Machine-learning estimates, not calculations

Task: estimate the surrogate r²SCAN+rVV10 result for Nb(110) on MgO(110) (rock salt structure) (remark: this method failed a lab check: a work of adhesion's change between two substrates).
Answer: work of separation (WoS) 2.1 J m-2

Q: What does surrogate r²SCAN+rVV10 give for the rubidium hydride (110)/tungsten diselenide (0001) interface?
A: The work of interfacial separation is 0.27 J m-2.

Task: estimate the surrogate r²SCAN+rVV10 result for Pm-3m Pd3Sn(100) on R-3m Sr3V2O8(01-12) (remark: this method failed a lab check: work of separation).
Answer: work of interfacial separation 0.86 J m-2

Q: What does surrogate r²SCAN+rVV10 give for the aluminum fluoride (11-20)/trigonal germanium dioxide (01-11) interface?
A: The work of interfacial separation is 1.32 J m-2.